Learned estimates of DFT results for real and hypothetical materials (not calculations):

Formula  Space group  System  Theory  Remark  Result
Sc2S3 (discandium trisulfide)  Fddd  F_S  ML-DD-RSH-CAM  further charges may be stable  E(+/0) - E_VBM 2.30 eV
Hf2Al  I4/mcm  -  ML-DFT (PBEsol)  -  bulk modulus 115 GPa
non-crystalline Al0.57La0.19Zr0.12Hf0.12Ox  -  -  ML-r2SCAN meta-GGA  a learned potential made the glass  static relative permittivity 14.9
MgS2O5  Pbcn  (010) surface  ML-r2SCAN meta-GGA  -  valence band maximum below the vacuum level 7.06 eV
Na(110) on LiTaO3(10−10) (lithium niobate structure)  -  -  ML-r2SCAN+rVV10  this method failed a lab check  interfacial cleavage energy 0.72 J/m²
monolayer SnS on Ir(111)  -  -  ML-r2SCAN+rVV10 with HSE06 band edges  this method failed a lab check  Ec − EF at the interface 0.96 eV
non-crystalline Zn0.71W0.19Ga0.1Ox  -  -  ML-r2SCAN with HSE06's shift  a learned potential made the glass; this method failed a lab check  estimated optical band gap Eg from the Tauc plot 3.57 eV
C28H28N2O4  P-1  N migration by the vacancy mechanism, charge: 3, path: the easiest  ML-HSE06 on a learned potential's paths  -  migration energy ΔEm 1.20 eV
TiOs/Ge (001)  -  -  ML-r2SCAN meta-GGA  -  interface energy per unit area 1.30 J/m²
Ac2Ti2O7(100) surface  C2/c  from the bulk band edges  ML-HSE06 hybrid DFT  -  valence band maximum below the vacuum level 6.65 eV
ordered CdTe0.875Se0.125  F-43m  selenium hopping between interstitial positions, path: the easiest  ML-r2SCAN+rVV10 on a learned potential's paths  -  migration energy ΔEm 0.47 eV
PtAl2/InGaP2 (110)  -  -  ML-r2SCAN meta-GGA  -  interface energy per unit area 0.85 J/m²